Estimated by a model fitted to DFT

At the ML-estimated r2SCAN+rVV10 level, tetragonal Mn₂Au(110) deposited on rhombohedral PdCoO₂(0001) shows a work of separation of 4.39 J m-2.

At the ML-estimated r2SCAN+rVV10 level, Cmcm Nb2B3(111) on Pm-3m TiRu(111) shows a work of separation of 4.07 J m-2.